Estimates, from a fitted model

Each compound, then its ML-estimated fundamental band gap [electron-volts]
Bi1.99Sn0.01O2S is 1.66
La2TeS2 is 2.42
Zn0.2Mn2.8O4 is 2.28
LiCu2.75Ag0.25WS4 (P-43m) is 2.36
CdS1.9Te0.1 is 2.28
ordered Ba0.5Ca0.5AgSb is 0.65
PrBiS2O is 1.01
K3SiSe3 is 3.08
CsCl0.5Br0.5 is 7.39
ZrTe0.01S1.99 is 1.76
NaYTe2O6 is 3.88
Co4H6Se4S15 is 1.93
Ba5(AlO3)3F is 5.48
MnH6C4S4O2 is 3.00
SrZn1.06Cd0.94Sb2 is 0.29
ordered BaSe0.5S0.5 is 3.50
SrNaV3O9 is 2.88
K0.66Rb0.34GaS2 is 3.52
Ba3Al1.5In0.5P4S16 is 3.40
Ba2PrInSe5 is 2.23
BaZn2N2 is 1.42
K2Rb2TiS4 is 2.98
Ba4SiAs3.96Sb0.04 is 1.04
Cs2Sr4Nb8O25 is 3.37
Rb2NaBiCl6 is 3.19
TmBr3 (thulium(III) bromide) is 5.11
Cs2AgBi0.6Sb0.4Br6 (No. 225) is 2.14
Pb0.99Sr0.01TiO3 is 3.61
RbTaSe2O7 is 4.50
Rb2SnBr5.9I0.1 is 2.77
Cd0.1Ca0.9O is 5.71
Na0.5GeBi0.175Pb1.575S4 is 1.81